These calculated values have been blurred a little, so none is exact

rhombohedral LAO, Cl hopping between interstitial positions, 1- charge state; approximate r2SCAN meta-GGA (remark: The lowest form's or the saddle's largest moves, in the smaller cell and then in HSE06, add up to over 0.8 Å, so HSE06's value is less sure); migration energy (Em) for three-dimensional transport 0.96 eV
α-Al2O3 [R-3c], Ca on Al's site next to Zn on Al's site; approximate HSE06 hybrid DFT (remark: the host may rearrange around Ca_Al–Zn_Al(+1)); (1+/0) defect level above the top of the valence band 0.7 eV
wurtzite gallium(III) nitride [#186], F–C defect pair (F_N–C_Ga); approximate HSE06 hybrid DFT; pair binding energy (neutral defects, energy released on pairing) 1.78 eV
InGaZnO4 [P2/m], Hf on In's site next to interstitial F, an ordered alloy; approximate HSE06 hybrid DFT (remark: Hf_In–F_i can rearrange into a lower defect; F_i can rearrange into a lower defect); pair binding energy ((Hf_In-F_i)^0 formed from Hf_In^1+ + F_i^1-, energy released on pairing) 0.46 eV
monoclinic ZrO2 [P21/c], Cl on O's site next to Ge on Zr's site; approximate HSE06 hybrid DFT; (1+/1-) defect level above the top of the valence band 3.98 eV
beta-gallium(III) oxide [#12], Zn–Li defect pair (Zn_Ga–Li_Ga); approximate HSE06 hybrid DFT (remark: the host may rearrange around Li_Ga–Zn_Ga(+1)); (1+/0) defect level above the top of the valence band 1.08 eV
Si [Fd-3m], Cl migration by the interstitial mechanism, diamond-cubic, charge +1; approximate HSE06 hybrid DFT (remark: The program warned of excitonic_instability at the lowest form or on the highest hop, so an electronic state may not be the lowest; At the highest saddle the closed shell isn't the lowest electronic state); migration energy (Em) for three-dimensional transport 1.91 eV
2H-tungsten diselenide, H–vacancy defect pair (H_i–V_Se); approximate HSE06 hybrid DFT; pair binding energy ((V_Se-H_i)^1- formed from V_Se^1- + H_i^0, energy released on pairing) 1.97 eV
2H-aluminum nitride, N–Hf defect pair (N_i–Hf_Al); approximate HSE06 hybrid DFT; (0/2-) defect level above the top of the valence band 4.42 eV
4H-SiC [P63mc], B on C's site next to S on C's site; approximate HSE06 hybrid DFT; pair binding energy (EF at the CBM, energy released on pairing) 0.17 eV
hexagonal lanthana [#164], vacancy–Hf defect pair (V_O–Hf_La); approximate HSE06 hybrid DFT (remark: a level of Hf_La(0) may be missing); pair binding energy (neutral defects, energy released on pairing) -0.72 eV
zinc blende ZnSe, vacancy-mediated Cl diffusion on the Se sublattice, 3+ charge state; approximate HSE06 hybrid DFT (remark: The guest and the vacancy have formal charges of one sign, so they may repel, and be kept together only by the definition); migration energy (Em) for three-dimensional transport 1.03 eV
cubic diamond (carbon), Ge–Be defect pair (Ge_C–Be_C); approximate HSE06 hybrid DFT; pair binding energy ((Be_C-Ge_C)^1- formed from Be_C^1- + Ge_C^0, energy released on pairing) 1.01 eV
bulk 2H-molybdenum disulphide, N hopping between interstitial positions, neutral charge state, unpaired electrons: 1; approximate HSE06 hybrid DFT; migration barrier in the (0 0 1) plane 2.32 eV
beta-silicon nitride, P–P defect pair (P_Si–P_Si); approximate HSE06 hybrid DFT; pair binding energy (EF at midgap, energy released on pairing) -0.78 eV
cubic gallium(III) arsenide, Sn–As defect pair (Sn_Ga–As_Ga); approximate HSE06 hybrid DFT; pair binding energy ((As_Ga-Sn_Ga)^1+ formed from As_Ga^0 + Sn_Ga^1+, energy released on pairing) -0.37 eV
monoclinic hafnia [#14], W–Sr defect pair (W_Hf–Sr_Hf); approximate HSE06 hybrid DFT; (2-/3-) defect level above the top of the valence band 5.4 eV
alpha-germanium, O–N defect pair (O_i–N_Ge); approximate HSE06 hybrid DFT; (1+/0) defect level above the top of the valence band 0.27 eV
quartz (silicon dioxide) [#154], Hf–F defect pair (Hf_Si–F_O); approximate HSE06 hybrid DFT; pair binding energy (EF at the VBM, energy released on pairing) 1.23 eV
bixbyite indium(III) oxide [#206], Hf–F defect pair (Hf_In–F_O); approximate HSE06 hybrid DFT; pair binding energy (EF at midgap, energy released on pairing) -0.62 eV
cubic Y2O3 [Ia-3], Zr on Y's site next to a vacancy of O; approximate HSE06 hybrid DFT; (2+/1+) defect level above the top of the valence band 3.86 eV
bixbyite scandia, Hf hopping between interstitial positions, 2+ charge state, unpaired electrons: 2; approximate r2SCAN meta-GGA; migration energy (Em) for three-dimensional transport 2.75 eV
HZO (HfZrO4) [#7], N–N defect pair (N_O–N_O), ordered alloy; approximate HSE06 hybrid DFT (remark: N_O–N_O(+4) may not be converged); (4+/3+) defect level above the top of the valence band 1.7 eV
zinc blende indium(III) phosphide, vacancy-mediated Fe diffusion on the In sublattice, 3- charge state, unpaired electrons: 5; approximate HSE06 hybrid DFT; migration energy (Em) for three-dimensional transport 2.03 eV
α-quartz GeO2 [P3121], F on O's site next to Si on Ge's site; approximate HSE06 hybrid DFT; pair binding energy (neutral defects, energy released on pairing) -0.18 eV
ordered zinc blende SiGe, Na hopping between interstitial positions, 1+ charge state; approximate r2SCAN meta-GGA; migration energy (Em) for three-dimensional transport 1.21 eV
hexagonal boron nitride, Mg–Al defect pair (Mg_B–Al_B); approximate HSE06 hybrid DFT (remark: Al_B–Mg_B(+1) has rearranged away from the named sites); pair binding energy ((Al_B-Mg_B)^1+ formed from Al_B^0 + Mg_B^1+, energy released on pairing) 0.73 eV
wurtzite beryllia, Sb hopping between interstitial positions, 1- charge state; approximate HSE06 hybrid DFT; migration barrier in the (0 0 1) plane 1.19 eV
α-SnO [P4/nmm], Ga on Sn's site next to N on O's site; approximate HSE06 hybrid DFT; pair binding energy ((Ga_Sn-N_O)^0 formed from Ga_Sn^1+ + N_O^1-, energy released on pairing) 0.25 eV
CuAu-I ordered InGaAs2 [#115], vacancy–Si defect pair (V_In–Si_Ga), ordered alloy; approximate HSE06 hybrid DFT (remark: Si_Ga–v_In(-2) can rearrange into a lower defect; Si_Ga–v_In can rearrange into a lower defect; v_In can rearrange into a lower defect); pair binding energy ((Si_Ga-V_In)^2- formed from Si_Ga^1+ + V_In^2- + e⁻, energy released on pairing) 0.99 eV